Values estimated by a neural network for possibly hypothetical materials (not simulated directly).

Crystal & Symmetry & Case & Theory & Formation energy E$_f$ [eV] \\
\hline
FeNbO$_4$ & P2$_1$2$_1$2$_1$, No. 19 & neutral niobium monovacancy, niobium-rich environment & ML-DFT-r2SCAN & 13.84 \\
TiIr$_7$O$_{16}$ & Immm, No. 71 & neutral oxygen monovacancy, oxygen-rich environment & ML-DFT-r2SCAN & 3.57 \\